Approximate values from a learned model (not simulated directly)

B₀.₇Si₀.₃O₁.₄₆N₀.₁₃ glass was studied in ML-r2SCAN+rVV10 (remark: a learned potential made the glass), where its Young's modulus of elasticity equals 39 GPa.